| Formula | Space group | Case | Theory | Remark | Result |
|---|---|---|---|---|---|
| (021)-oriented orthorhombic Sr2ZnAsP surface | Cmc2_1 | - | ML-r2SCAN+rVV10 | - | VBM depth below vacuum 3.17 eV |
| monoclinic LiAgBeSiS4 | Pc | - | ML-r²SCAN | - | ε_elec from r2SCAN 5.04 |
| LaAl0.25Y0.75O3/LaGa0.25Sc0.75O3 on BaSnO3(001) | - | - | an ML model of a dielectric-dependent hybrid + SOC | this method failed a lab check | CBO (LaGa0.25Sc0.75O3 relative to LaAl0.25Y0.75O3) -0.39 eV |
| LaCuOSe(101) on MgSe(100) | - | - | ML-r2SCAN+rVV10 with HSE06 band edges | - | VBO (LaCuOSe relative to MgSe) 0.64 eV |
| a-Te-S-Ga-Sb (36 at.% S, 12 at.% Ga and 8 at.% Sb, balance Te) | - | - | ML-HSE06 | a learned potential made the glass | estimated band gap excluding tail states 1.41 eV |
| tetragonal ordered Zn0.5Mg0.5Se | I-42d | - | ML-r²SCAN | - | effective mass of electrons 0.180 m₀ |
| Zr6FeAl2/Si(110) interface | - | - | ML-r²SCAN | - | areal energy density of the interface -0.29 J/m² |
| hexagonal magnesium zirconium sulfide Mg3ZrS4 | P6_3/mmc | Pr substitutional on Mg (Pr_Mg) | ML-r2SCAN+rVV10 with HSE06 band edges | further charges may be stable; 4f levels left out | ε(0/-) − Ev 1.17 eV |
| triclinic NaTbP2S6 | P-1 | - | ML-HSE06 with spin-orbit coupling | 4f levels left out | estimated band gap Eg 3.45 eV |
| hexagonal barium nickel iridium phosphide Ba2NiIrP2 | P-6m2 | neutral Ir vacancy defect (Vac_Ir), in the iridium-rich limit | ML-r²SCAN | - | E_form 0.68 eV |
| orthorhombic barium aluminum bismuth telluride Ba2AlBiTe5 | Cmc2_1 | - | ML-r2SCAN+rVV10 | - | modulus of rigidity 16.3 GPa |
| cubic ruthenium technetium oxide Ru12TcO12 | Im-3m | - | ML-r²SCAN | - | modulus of rigidity 125 GPa |